Au2Ag5P in Immm, no. 71 was studied in ML-HSE06, where its estimated band-gap energy equals 0.0 eV.
Bi3N in P-6m2, no. 187 was studied in ML-r²SCAN, where its plasma energy ħω_p (r2SCAN) equals 4.7 eV.
Within ML-r²SCAN, the (201) surface plane of GaRhBa in P213, no. 198 is found to have a work function Φ of 2.9 eV.
Within ML-r²SCAN, ZnOsWMg in F-43m, no. 216 is found to have an estimated band-gap energy of 0.0 eV.
Within ML-r2SCAN+rVV10, 2L-Mn4Co2PdSe12 (remark: this method failed a lab check) is found to have an interfacial work of separation of 0.42 J m⁻².
Within ML-r²SCAN, ordered In0.8Ga0.2 in I4/mmm, no. 139 is found to have a Drude plasma frequency of 9.1 eV.
Within ML-HSE06+D3, a neutral vacancy on the S sublattice (VS) in WS2 in P63/mmc, no. 194 (S-rich regime) is found to have an E_f of 3.3 eV.
Within ML-r²SCAN, largely disordered Ru3Sr/a-ZrO2, with 4.5 O/nm² at the interface (remark: a learned potential made the glass) is found to have a rigid work of separation of 3.3 J m⁻².
IrLu/a-HfO2 was studied in ML-r²SCAN (remark: a learned potential made the glass), where its rigid work of separation equals 3.5 J m⁻².
the ZrC(100)–1L-PdSe2 interface was studied in ML-r2SCAN+rVV10, where its unrelaxed W_sep equals 1.3 J m⁻².
Within ML-r²SCAN, the (102) surface plane of GaCd2AgTe4 in I-42m, no. 121 is found to have a VBM depth below vacuum of 5.4 eV.
Within ML-r²SCAN, Nb3Pb on AlP(001) is found to have an interfacial energy of 0.6 J m⁻².
Within ML-RPBE, the (110) surface plane of CrLiGeO4 in P4122, no. 91 is found to have a RPBE adsorption energy of CH3 of 0.7 eV.
Zn9BaSe4O10 in P-1, no. 2 was studied in ML-r²SCAN, where its ε∞ equals 4.7.
C16H30CrO4P2 in P-1, no. 2 was studied in ML-r2SCAN+rVV10, where its electron effective mass m* equals 19 m0.
Within ML-r²SCAN, MnMg2LaH8 in P-3m1, no. 164 is found to have a mh* of 3 m0.
The (10-17) surface plane of SnLa2S in R-3m, no. 166 was studied in ML-r2SCAN+rVV10, where its work function Φ equals 3.4 eV.
NiAg2O3 in P-3m1, no. 164 was studied in ML-r2SCAN+U, where its formation enthalpy equals -0.5 eV atom⁻¹.
orthorhombic Ca3VN3(100) contacted by cubic YbIn(110), coincidence cell 2 was studied in ML-r2SCAN+rVV10 with HSE06 band edges (remark: this method failed a lab check), where its Schottky barrier height for electrons equals 0.9 eV.
A neutral O vacancy in Ba3TiCdRu2O10 in P1 (O-rich) was studied in ML-r²SCAN, where its E_f equals 3.4 eV.
Interstitial Ag (Ag_i) diffusion in Si3Ag12Sb2S15 in P21/c, no. 14 (ion charge: 1, path: the easiest) was studied in ML-HSE06 on a learned potential's paths, where its migration energy ΔEm equals 0.3 eV.
Y2SeS2 in Immm, no. 71 was studied in ML-r2SCAN+rVV10, where its electron effective mass m* equals 0.5 m0.
Within ML-r2SCAN+rVV10 with HSE06 band edges, a vacancy on the S sublattice (VS) in SnBiLaS5 in Pmc21, no. 26 (remark: further charges may be stable) is found to have a (-1/0) level relative to the valence band maximum of 1.1 eV.
Within ML-r2SCAN+rVV10, AlCdCuTe3 in I-42d, no. 122 is found to have a mh* of 0.6 m0.